{"formula": "non-crystalline Si0.51Ta0.32Al0.17O1.587N0.325", "xc": "an ML model of a learned potential", "ρ_mass [g/cc]": 4.18}
{"formula": "amorphous Si43Ta33La24 oxide", "xc": "an ML model of a learned potential", "ρ_mass [g/cc]": 5.10}
{"formula": "amorphous Mg63Al25As12 oxide", "xc": "an ML model of a learned potential", "ρ_mass [g/cc]": 3.11}
{"formula": "non-crystalline (SiO2)0.734(Y2O3)0.266", "xc": "an ML model of a learned potential", "ρ_mass [g/cc]": 3.55}
{"formula": "non-crystalline Si34Te66", "xc": "an ML model of a learned potential", "ρ_mass [g/cc]": 4.22}
{"formula": "amorphous Si67Ta29Y4 oxynitride with 39% N", "xc": "an ML model of a learned potential", "ρ_mass [g/cc]": 4.45}
{"formula": "amorphous Si40Sr34Ta26 oxynitride with 23% N", "xc": "an ML model of a learned potential", "ρ_mass [g/cc]": 4.82}
{"formula": "amorphous Se82Ta18 oxynitride with 10% N", "xc": "an ML model of a learned potential", "ρ_mass [g/cc]": 4.39}
{"formula": "non-crystalline Si0.64Y0.24Al0.12O0.948N0.581", "xc": "an ML model of a learned potential", "ρ_mass [g/cc]": 3.41}
{"formula": "non-crystalline (SiO2)0.589(La2O3)0.227(MgO)0.184", "xc": "an ML model of a learned potential", "ρ_mass [g/cc]": 4.18}
{"formula": "amorphous As39Se61", "xc": "an ML model of a learned potential", "ρ_mass [g/cc]": 4.23}
{"formula": "non-crystalline (Al2O3)0.91(Sc2O3)0.09", "xc": "an ML model of a learned potential", "ρ_mass [g/cc]": 3.03}
{"formula": "non-crystalline Ge45As6Te49", "xc": "an ML model of a learned potential", "ρ_mass [g/cc]": 5.38}
{"formula": "non-crystalline Ge18Sb32Se50", "xc": "an ML model of a learned potential", "ρ_mass [g/cc]": 5.01}
{"formula": "non-crystalline (La2O3)0.281(TiO2)0.507(Sc2O3)0.089(GeO2)0.123", "xc": "an ML model of a learned potential", "ρ_mass [g/cc]": 5.10}
{"formula": "amorphous Si55Al22Y23 oxide", "xc": "an ML model of a learned potential", "ρ_mass [g/cc]": 3.04}
{"formula": "non-crystalline La24As27Se49", "xc": "an ML model of a learned potential", "ρ_mass [g/cc]": 5.16}
{"formula": "non-crystalline Si0.91Y0.09O1.28N0.45", "xc": "an ML model of a learned potential", "ρ_mass [g/cc]": 2.74}
{"formula": "amorphous Se66Ca34 oxynitride with 34% N", "xc": "an ML model of a learned potential", "ρ_mass [g/cc]": 3.80}
{"formula": "non-crystalline Mg0.59Si0.32Ta0.09O0.853N0.401", "xc": "an ML model of a learned potential", "ρ_mass [g/cc]": 3.61}
{"formula": "non-crystalline Ge14Si6As31S49", "xc": "an ML model of a learned potential", "ρ_mass [g/cc]": 3.00}
{"formula": "amorphous Ge27As8Se65", "xc": "an ML model of a learned potential", "ρ_mass [g/cc]": 3.99}
{"formula": "non-crystalline Ga57Si4Sb39", "xc": "an ML model of a learned potential", "ρ_mass [g/cc]": 5.18}
{"formula": "non-crystalline (Al2O3)0.401(SiO2)0.54(Y2O3)0.058", "xc": "an ML model of a learned potential", "ρ_mass [g/cc]": 2.81}
{"formula": "non-crystalline Mg0.52Si0.48O1.151N0.219", "xc": "an ML model of a learned potential", "ρ_mass [g/cc]": 2.74}
{"formula": "non-crystalline Ge6Te22Se4S68", "xc": "an ML model of a learned potential", "ρ_mass [g/cc]": 3.24}
{"formula": "amorphous Al52La48 oxide", "xc": "an ML model of a learned potential", "ρ_mass [g/cc]": 4.75}
{"formula": "amorphous Ta65Ga35 oxide", "xc": "an ML model of a learned potential", "ρ_mass [g/cc]": 5.86}
{"formula": "non-crystalline Si38Se62", "xc": "an ML model of a learned potential", "ρ_mass [g/cc]": 3.01}
{"formula": "non-crystalline Al0.52Ga0.48O0.797N0.468", "xc": "an ML model of a learned potential", "ρ_mass [g/cc]": 3.70}
{"formula": "non-crystalline Si0.81Mg0.19O1.272N0.359", "xc": "an ML model of a learned potential", "ρ_mass [g/cc]": 2.54}
{"formula": "non-crystalline Ga10Ge30Te51S9", "xc": "an ML model of a learned potential", "ρ_mass [g/cc]": 5.11}